Output of a DFT surrogate for known or invented materials (not calculations)

When the (111) facet of VCrB in Cmcm is calculated with ML-r2SCAN, the E_surf is 3.37 J m-2. When the (301) facet of Mg₃N₂₀ in I4₁/amd is calculated with ML-r2SCAN, the E_surf is 0.22 J m-2. We ran ML-r2SCAN on the (112) facet of Ba₂CaCu₄WO₁₀ in P4/mbm and found that its E_surf is 0.95 J m-2. When the (001) surface of Se5Te in P2/c is calculated with ML-r²SCAN+rVV10, the E_surf is 0.18 J m-2. When the (100) facet of H-LiTa₃O₈ in Pmma is calculated with ML-r2SCAN, the E_surf is 0.94 J m-2. We ran ML-r2SCAN on the (001) surface of Sr2InO3Cl in P4/nmm and found that its E_surf is 0.12 J m-2. When the (100) facet of MgAu₂Zn₄ in P4₂/mnm is calculated with ML-r2SCAN, the E_surf is 0.92 J m-2. When the (010) facet of ZnAl₂GeSb₄ in Pmn2₁ is calculated with ML-r2SCAN, the E_surf is 0.47 J m-2. When the (100) surface of Ga3Al2N5 in P21/c is calculated with ML-r2SCAN, the E_surf is 1.64 J m-2. When the (114) facet of Ba₂SrGa₂O₆ in I4/mmm is calculated with ML-r2SCAN, the E_surf is 0.90 J m-2. We ran ML-r2SCAN on the (101̄2) facet of Ti₂CSb in P6₃/mmc and found that its E_surf is 1.41 J m-2. When the (113) facet of YMn₆Ge₂ in P4/mmm is calculated with ML-r2SCAN, the E_surf is 1.42 J m-2. When the (101̄1) facet of CaGaGe in P3m1 is calculated with ML-r²SCAN+rVV10, the E_surf is 0.84 J m-2. When the (001) facet of Cu₂MnGa in P4/nmm is calculated with ML-r2SCAN, the E_surf is 1.51 J m-2. We ran ML-r2SCAN on the (103) facet of KSr₃Nb₄O₁₂ in P4/mmm and found that its E_surf is 1.36 J m-2. When the (010) surface of Cs3CI3Br3 in Cm is calculated with ML-r2SCAN, the E_surf is 0.10 J m-2.